Surrogate-model predictions for known or invented materials (not calculations):

According to ML-DFT (r2SCAN), Hf3Zr3Sn6Pt4 (P21/m) has an elastic constant (C13) of 95 GPa. At the ML-DFT (r2SCAN) level, Ag₂CS₃ (P2₁/m, no. 11) shows an elastic constant (C13) of 22 GPa. According to ML-DFT (r2SCAN), Mg4Rh2PtZr (R-3m) has an elastic constant (C13) of 64 GPa. According to ML-DFT (r2SCAN), the Sc-Cu-Sn compound ScCu₂Sn₂ (C2/m, no. 12) has an elastic constant (C13) of 61 GPa. According to ML-r2SCAN+rVV10, CsNb4Br11 (Pmma) has an elastic constant (C13) of 12 GPa. At the ML-r2SCAN+rVV10 level, C₆H₉BiO₆ (R3c, no. 161) shows an elastic constant (C13) of 13 GPa. According to ML-DFT (r2SCAN), SrInP₂O₈ (C2/m, no. 12) has an elastic constant (C13) of 40 GPa. At the ML-DFT (r2SCAN) level, La4Zr3Sc12Ti (C2/m) shows an elastic constant (C13) of 30 GPa. According to ML-DFT (r2SCAN), the Ca-Pt-Sn compound Ca₂PtSn₃ (R-3m, no. 166) has an elastic constant (C13) of 41 GPa. According to ML-DFT (r2SCAN), K2PdF5 (C2) has an elastic constant (C13) of 20 GPa. At the ML-DFT (r2SCAN) level, lanthanum strontium nitride (LaSrN₂) (P4/mmm, no. 123) shows an elastic constant (C13) of 53 GPa. According to ML-DFT (r2SCAN), the Ca-Y-Mg-Ga compound CaYMgGa (P4mm, no. 99) has an elastic constant (C13) of 34 GPa. According to ML-DFT (r2SCAN), the Mn-Ni compound Mn₃Ni (P4/mmm, no. 123) has an elastic constant (C13) of 90 GPa. At the ML-r2SCAN+U level, copper beryllium cobalt oxide (CuBe₂Co₃O₈) (R3m, no. 160) shows an elastic constant (C13) of 129 GPa. According to ML-DFT (r2SCAN), the Sc-Ag-Sn compound Sc₅AgSn₃ (P6₃/mcm, no. 193) has an elastic constant (C13) of 39 GPa. At the ML-DFT (r2SCAN) level, ZrC₂O₆ (Pbcn, no. 60) shows an elastic constant (C13) of 39 GPa.